Estimates, from a fitted model

For each compound: ML-estimated compression modulus [GPa]; ML-estimated Knoop hardness [GPa]; ML-estimated thermal conductivity [W/mK]; ML-estimated point of fusion [K]
SnTi, 100 4.8 4.4 1579
ZnGeO3, 200 10 7.2 1595
ZnCe3IO5, 77 5.6 2.3 2086
Sn2Au2Ce, 80 2.4 16 1294
cubic BaKF3 (Pm-3m, cubic), 40 0.74 2.3 1317
HgS0.36Se0.64, 57 0.43 0.74 1024
Zn7As10, 65 4.1 1.9 992
Ta0.4Y0.6Bi0.99, 74 2.4 7.3 1635